# Learned estimates of DFT results for real and hypothetical materials (not first-principles results)

According to ML-r2SCAN meta-GGA, BiGa on amorphous SiO2 (remark: a learned potential made the glass) has a work of separation W_sep without relaxation of 0.07 J m⁻².

According to ML-r2SCAN meta-GGA, amorphous SiO2/HfO2 with a mixed-oxide dipole layer (75% Sm, 25% Sr) (remark: a learned potential made the glass; this method failed a lab check; the HfO2 is largely crystalline) has a ΔVt of -0.714 V.

According to ML-r2SCAN+rVV10, triclinic C22H22CoN4O6 (space group P-1) has a hole eff. mass of 20.6 m_e.

At the ML model of a dielectric-dependent hybrid + SOC level, KTa0.5Sb0.5O3/YGaO3 on Y0.5Bi0.5ScO3(001) (remark: this method failed a lab check) shows a conduction band offset Ec(second layer) − Ec(first layer) of 0.92 eV.

At the ML-r2SCAN meta-GGA level, rhombohedral CaPdCuZn (space group R3m) shows a shear elastic modulus of 26.5 GPa.

At the ML-r2SCAN meta-GGA level, rhombohedral BeP (space group R-3m) shows a bulk modulus B of 93 GPa.

At the ML-r2SCAN+rVV10 with HSE06 band edges level, Cmce BaB2Se6(001) on Cmc21 Gd3GaO6(110) (remark: 4f levels left out) shows a valence band offset Ev(film) − Ev(substrate) of 0.85 eV.

According to ML-r2SCAN with HSE06 band edges, a silver-on-calcium antisite in orthorhombic Ca2AgAlS4 (space group Fmm2) (remark: further charges may be stable) has an acceptor level (0/-1) above Ev of 0.61 eV.

At the ML-HSE06 hybrid DFT level, trigonal CaSc22Te7C8F8 (space group P3) shows a predicted bandgap of 0.00 eV.

According to ML-HSE06 hybrid DFT, a nickel-for-germanium substitution in tetragonal ordered ZnGe0.5Si0.5N2 (space group I-4) (remark: further charges may be stable) has an acceptor level (0/-1) above Ev of 1.29 eV.

At the ML-r2SCAN with HSE06's shift level, amorphous As19Ge31Se50 (remark: a learned potential made the glass; this method failed a lab check) shows a predicted Tauc bandgap Eg of 1.22 eV.

At the ML-r2SCAN+rVV10 level, cubic SnTe(110) on a hexagonal Si3N4(10-10) substrate, coincidence cell 2 (remark: this method failed a lab check) shows a work of separation W_sep of 1.45 J m⁻².

According to ML-HSE06 hybrid DFT, non-crystalline Ge24Si22S54 (remark: a learned potential made the glass) has a predicted electronic band gap ignoring tail states of 2.57 eV.

At the ML-r2SCAN with HSE06's shift level, amorphous Si67C33 oxynitride with 16% N (remark: a learned potential made the glass; this method failed a lab check) shows a predicted Tauc bandgap Eg of 5.04 eV.

At the ML-r2SCAN+rVV10 level, a (110)-oriented surface of orthorhombic In3AsSe2O (space group Pmn21) shows an ionization energy of 5.93 eV.

At the ML-r2SCAN meta-GGA level, the (201) surface of CsBi2S4 (space group P21/m) shows a surface energy σ of 0.17 J m⁻².

At the ML-r2SCAN+rVV10 level, amorphous Si63Mg37 oxynitride with 41% N (remark: a learned potential made the glass) shows a modulus of elasticity of 143 GPa.

According to ML-r2SCAN meta-GGA, a neutral Y vacancy in Li5YS4 (space group P2/m) (Y-rich) has an energy of formation of 9.40 eV.

According to ML-r2SCAN and r2SCAN+rVV10, hexagonal Ba9P6Pd2S23 (space group P63) has an εs of 10.4.

According to ML-r2SCAN with HSE06 band edges, an YB12 contact to InAlAs2(110) (remark: this method failed a lab check) has an n-type SBH of 0.37 eV.

At the ML-r2SCAN with HSE06 band edges level, Pt on La's site in LaV3O9 (space group P21/m) (remark: further charges may be stable) shows a donor level (+1/0) above Ev of 1.66 eV.

At the ML-HSE06 hybrid DFT level, monoclinic K3Zn(CO3)(AsO4) (space group P21/m) shows a predicted bandgap of 5.39 eV.

At the ML-r2SCAN+rVV10 with HSE06 band edges level, tetragonal Ti5Si4(001)/rhombohedral RbLaSe2(10-14) (remark: this method failed a lab check) shows an n-type SBH of 0.68 eV.

At the ML-r2SCAN meta-GGA level, the Ba–Y exchange defect in orthorhombic BaYCuS3 (space group Cmcm) (charge: 0) shows an energy required to interchange two atoms on nearby lattice sites of 2.63 eV.

At the ML-r2SCAN meta-GGA level, non-crystalline (SiO2)0.852(Y2O3)0.093(BaO)0.055 (remark: a learned potential made the glass) shows a dielectric constant κ (static) of 6.34.

According to ML-HSE06 hybrid DFT, a (101)-oriented surface of tetragonal magnesium molybdate (space group I41/a) (from the bulk band edges) has an ionization energy of 8.26 eV.

According to ML-r2SCAN+rVV10 with HSE06 band edges, Au(001) on ScN(001) (rock salt structure) has an n-type SBH of 0.15 eV.

According to ML-r2SCAN meta-GGA, orthorhombic Ca5Zr3F22 (space group P21212) has a shear elastic modulus of 39.5 GPa.

According to ML-HSE06 hybrid DFT, monoclinic C8H20I4N2Pb (space group P21/c) has a predicted bandgap of 2.80 eV.

At the ML-HSE06 hybrid DFT level, triclinic RbZn2(SO3)2(OH)·H2O (space group P-1) shows an ε∞ of 2.55.

At the ML-r2SCAN meta-GGA level, orthorhombic ordered LaMnSi1.5Ge1.5 (space group Pmma) shows a bulk modulus B of 80 GPa.

According to ML-r2SCAN meta-GGA, crystalline Al3ScC4 on amorphous Al2O3 (remark: a learned potential made the glass; this method failed a lab check) has an EWF of 3.51 eV.